Compound	Functional	Remark	Result
a-Si18.8Y12La5.4O63.8	an ML model of a learned potential	-	ρ 3.99 g/cm3
amorphous Hf48Te31Zn21 oxide	ML-r2SCAN+rVV10	a learned potential made the glass	formation energy -2.55 eV/atom